Machine-learning estimates, not calculations

diamond cubic Si (Fd-3m), Na atom at an interstitial site next to a Ni interstitial / ML-estimated HSE06 / complex binding energy, Na_i(+1) + Ni_i(0) → Na_i–Ni_i(+1) 0.06 eV
SrTiO3, interstitial Al in the +3 charge state, tetragonal / ML-r2SCAN / diffusion barrier 1.04 eV
monoclinic HfO2 (P21/c), Li_Hf-V_Hf complex / estimated HSE06 (remark: shallow levels aren't counted) / -4/-5 level, VBM-referenced 2.56 eV
α-GaN, single Ag atom replacing Ga immediately neighbouring Y on the Ga sublattice / ML-HSE06 (remark: shallow levels aren't counted) / position of the +1/0 level above the VBM 0.13 eV
MgO (Fm-3m), F on the O sublattice adjacent to one C atom in place of a host Mg atom / ML-estimated HSE06 / binding energy with the Fermi level at the conduction band's bottom 2.44 eV
wurtzite ZnO, C_i(-2) / estimated r2SCAN / migration barrier 1.37 eV
theta-Al2O3, N at a site normally held by O as a nearest neighbour of Zn at a site normally held by Al / surrogate HSE06 / binding energy (positive if they attract) (N_O(0) + Zn_Al(-1) → N_O–Zn_Al(-1)) 0.14 eV
β-Ga2O3, nearest-neighbour configuration of Lu on the Ga sublattice and S on the O sublattice / ML-estimated HSE06 (remark: shallow levels aren't counted) / energy of the +2/0 transition above the valence band top 1.69 eV